Compound & Space group & System & Functional & Remark & Result \\
\hline
trigonal CaY₄Bi₂Pt₂Se₂(011̄3) surface & P3̄m1, No. 164 & - & ML-BEEF-vdW, on RPBE's structures & - & E_ads(H) from BEEF-vdW -0.45 eV \\
orthorhombic MnCoGe(001) surface & Pnma, No. 62 & - & ML-r2SCAN & - & E_vac − E_F 4.27 eV \\
Rh in Ni at 550 K & - & - & ML-r2SCAN & - & Gibbs free energy of grain boundary segregation -0.25 eV \\
orthorhombic BaRa₂Zr₂O₇ & Pmc2₁, No. 26 & - & ML-r2SCAN, quasi-harmonic to first order & - & α_V/3 at 300 K (r2SCAN) 9.1 ×10⁻⁶ K⁻¹ \\
triclinic C₂₆H₃₆Cd₂N₂O₆ & P1̄, No. 2 & - & ML-HSE06 & - & estimated bandgap energy 4.27 eV \\
Co(0001)/1L-phosphorene & - & - & ML-r2SCAN+rVV10 & - & rigid work of separation 3.27 J m⁻² \\
hexagonal PtVS₂ & P6₃/mmc, No. 194 & - & ML-r2SCAN & - & ħω_p 3.52 eV \\
CoMg6 & P63/m & (10-11) surface & ML-r2SCAN & - & surface formation energy 0.88 J m⁻² \\
AlGaSb (Al content 56.25%)/InAs heterostructure, pseudomorphic on In₀.₅₆₂₅Al₀.₀₆₂₅Ga₀.₃₇₅As(001) & - & - & ML-HSE06 + spin-orbit coupling & this method failed a lab check & conduction band lineup (InAs measured from Al₀.₅₆₂₅Ga₀.₄₃₇₅Sb) -1.10 eV \\
rhombohedral LaAl(BO₃)₂(101̄7) surface & R3̄, No. 148 & - & ML-r2SCAN+rVV10 & - & surface formation energy 1.11 J m⁻² \\
Zn₃Y deposited on amorphous ZrO₂ & - & - & ML-r2SCAN & a learned potential made the glass; this method failed a lab check & Φ_m,eff 3.63 eV \\
hexagonal Hf₃C₃GeP₂ & P6̄2m, No. 189 & - & ML-r2SCAN & - & ħω_p 3.90 eV \\